According to ML-r²SCAN+rVV10, melt-quenched amorphous niobium aluminum zirconium strontium oxide (Nb0.38Al0.28Zr0.25Sr0.09O1.96) (remark: a learned potential made the glass) has a formation energy of -3.20 eV/atom.
According to ML-r2SCAN, the Co_Rh + Rh_Co antisite pair in CoRh2S4 [Fd-3m, cubic] (charge: 0) has a ΔE for site exchange of a nearby atom pair of 0.83 eV.